These calculated values have been blurred a little, so none is exact

Formula & Space group & Case & Theory & Remark & Result \\
\hline
ZrO2 & P21/c & vacancy-assisted S on O sites (with V_O) in charge state +2, monoclinic & approximate r2SCAN & - & migration barrier (within the (1 0 0) plane) 2.52 eV \\
alpha-quartz SiO2 & P3221 & substitutional Zr on the Si site next to Cu at an interstitial site & approximate HSE06 & - & charge transition level (+2/+1) below the conduction band minimum 5.79 eV \\
anatase TiO2 & I41/amd & first-neighbour pair formed by one F atom in place of a host O atom and one Al atom in place of a host Ti atom & approximate HSE06 & - & binding energy (positive if they attract) (Fermi level at the conduction band's bottom) 0.22 eV \\
monoclinic HfO2 & - & complex of N replacing an O atom and a vacancy on the O site & approximate HSE06 & - & binding energy of the complex formed via N_O(+1) + v_O(+2) → N_O–v_O(+3) 0 eV \\
wurtzite GaN & - & Hf_i in the +2 charge state & approximate HSE06 & In r2SCAN a form with the displaced host atom further from the guest, or the host further rearranged, lies up to 0.1 eV below the lowest compact form & migration barrier (within the (0 0 1) plane) 2.43 eV \\
C & Fd-3m & In on the C site paired with a C vacancy in charge state -2, diamond-cubic, unpaired electrons: 1 & approximate r2SCAN & r2SCAN's barrier changed by -0.86 eV from the smaller supercell to the larger, so it may not be converged in the cell's size & migration energy (in all three dimensions) 10.05 eV \\
Ta & Im-3m & manganese migration by the vacancy mechanism, bcc, on Ta's site, paired with a vacancy of Ta & approximate r2SCAN & - & kinetic barrier to long-range diffusion (in all three dimensions) 1.47 eV \\
silicon & - & 1NN complex of the Na interstitial with one Au atom in place of a host Si atom & approximate HSE06 & - & transition level above valence band (+1/0) 0.09 eV \\
rutile SnO2 & P42/mnm & single N atom replacing O adjacent to the Zn-on-Sn substitution & approximate HSE06 & N_O(+4) may not be converged; the host may rearrange around N_O(+4) & binding energy of the pair in charge state +3 5.56 eV \\
Ge & Fd-3m & C_Ge–V_Ge pair in the -2 charge state, diamond-cubic & approximate HSE06 & - & migration energy (in all three dimensions) 2.31 eV \\
zinc-blende GaSb & - & interstitial Si atom carrying total charge 0 & approximate HSE06 & - & diffusion barrier (in all three dimensions) 0.05 eV \\
zinc-blende CdTe & F-43m & H_i interstitial beside substitutional sodium on the cadmium sublattice & approximate HSE06 & - & binding energy for all-neutral constituents 2.62 eV \\
monoclinic Ga2O3 & - & Al_Ga-Ti_Ga complex & approximate HSE06 & - & transition level above valence band (+1/0) 4.16 eV \\
zinc-blende GaAs & - & Mg on Ga's site next to a vacancy of As & approximate HSE06 & v_As can rearrange into a lower defect & binding energy, neutral complex from neutral partners 1.7 eV \\
β-Si3N4 & P63/m & nearest-neighbour configuration of the O_i defect and H at an interstitial site & approximate HSE06 & the host may rearrange around H_i–O_i(-1) & -1/-3 transition level relative to the CBM (downward) 0.49 eV \\
Al2O3 & - & diffusing As interstitials [-1], corundum & approximate HSE06 & - & hopping barrier for long-range diffusion (in all three dimensions) 1.33 eV \\
BN & - & Zr interstitial in charge state +2, hexagonal, unpaired electrons: 2 & approximate HSE06 & - & long-range migration barrier (within the (0 0 1) plane) 0.98 eV \\
rhombohedral LaAlO3 & - & silicon in place of one aluminum atom next to a V_La vacancy & approximate HSE06 & - & binding energy (positive if they attract) (Si_Al(+1) + v_La(-3) → Si_Al–v_La(-2)) -0.04 eV \\
HfZrO4 & Pc & substitutional N on the O site immediately neighbouring Sr on the Hf sublattice, an ordered alloy & approximate HSE06 & - & location of ε(+2/+1) above the valence band edge 1.57 eV \\
crystalline InGaZnO4, with Ga and Zn ordered in rows & - & N_O-V_In complex & approximate HSE06 & the host may rearrange around v_In(0) & neutral binding energy 3.26 eV \\
3C-SiC & - & single O atom replacing C immediately neighbouring the V_C defect & approximate HSE06 & - & position of the +2/+1 level above the VBM 0.91 eV \\
BeO & P63mc & F on the O site paired with a O vacancy, q = +3, wurtzite & approximate r2SCAN & The guest and the vacancy have formal charges of one sign, so they may repel, and be kept together only by the definition & migration barrier (within the (0 0 1) plane) 2.06 eV \\
wurtzite AlN & P63mc & N_i interstitial beside B on the Al site & approximate HSE06 & - & binding energy (positive if they attract) (B_Al(0) + N_i(+1) → B_Al–N_i(+1)) 1.1 eV \\
Ti & P63/mmc & Pt on the Ti site paired with a Ti vacancy, hcp & approximate r2SCAN & - & migration barrier (within the (0 0 1) plane) 0.5 eV \\